Estimated by a model fitted to DFT

Crystal & Symmetry & Case & Method & Result \\
\hline
4H-SiC & - & substitutional vanadium on the silicon site next to substitutional magnesium on the carbon site & ML-estimated HSE & binding energy (positive if they attract) (Mg_C(0) + vanadium_Si(0) → Mg_C–vanadium_Si(0)) 1.84 eV \\
monoclinic HfO2 & - & one Ni atom in an interstitial position and the Cu_Hf substitutional defect side by side & estimated HSE06 & binding energy (positive if they attract) (Cu_Hf(-1) + Ni_i(+3) → Cu_Hf–Ni_i(+2)) 2.07 eV \\
wurtzite GaN & P63mc & single In atom replacing Ga immediately neighbouring the Br_N substitutional defect & surrogate HSE06 & pair binding energy for a Fermi level at mid-gap -0.09 eV \\
bixbyite In2O3 & - & Cl_O-Re_In pair & ML-HSE06 & binding energy for Cl_O(+1) + Re_In(+1) + e⁻ → Cl_O–Re_In(+1) -0.35 eV \\
α-Al2O3 & - & single W atom replacing Al next to N on the O sublattice & surrogate HSE06 & binding energy of the -2 complex -0.04 eV \\
germanium & - & Cr at an interstitial site as a nearest neighbour of an interstitial H atom & ML-estimated HSE06 & binding energy (positive if they attract) (Cr_i(+1) + H_i(-1) → Cr_i–H_i(0)) 1.43 eV \\
β-Ga2O3 & - & Na at a Ga site next to an extra, interstitial Cl atom & ML-HSE06 & binding energy of the pair in charge state +2 0.99 eV \\
β-Si3N4 & - & Fe_i-Na_i complex & ML-HSE06 & fixed-charge binding energy (q = +2) -0.47 eV \\